Machine-learning estimates for real and hypothetical materials (not simulated directly).

When Cl1 Cu1 S2 Zn2 [P3m1, no. 156] is calculated with ML-HSE06, the predicted bandgap energy is 2.33 eV.